Predictions of a model fitted to DFT (not simulated directly).

## BeInOP [C2/c]
ML-DFT-r2SCAN results
remark: without LO-TO splitting
maximum zone-center phonon frequency (no LO-TO splitting): 786 cm^-1

## AlO12Re3 [P1]
ML-r²SCANh results
remark: without LO-TO splitting
maximum zone-center phonon frequency (no LO-TO splitting): 1092 cm^-1

## CaCo2O4 [I41/a]
ML-B3LYP results
remark: without LO-TO splitting
maximum zone-center phonon frequency (no LO-TO splitting): 674 cm^-1

## Al3C4LaSi [I4/m]
ML-DFT-r2SCAN results
remark: without LO-TO splitting
maximum zone-center phonon frequency (no LO-TO splitting): 860 cm^-1

## Ba4Al2CrTe9 [Pnma]
ML-r²SCAN+rVV10 results
remark: without LO-TO splitting
maximum zone-center phonon frequency (no LO-TO splitting): 351 cm^-1

## AcBi2K3S6 [C2/m]
ML-r²SCAN+rVV10 results
remark: without LO-TO splitting
maximum zone-center phonon frequency (no LO-TO splitting): 259 cm^-1

## Ca2O3Sr [I4/mmm]
ML-DFT-r2SCAN results
remark: without LO-TO splitting
maximum zone-center phonon frequency (no LO-TO splitting): 447 cm^-1

## Ag3Li3P2S8 [P1]
ML-DFT-r2SCAN results
remark: without LO-TO splitting
maximum zone-center phonon frequency (no LO-TO splitting): 553 cm^-1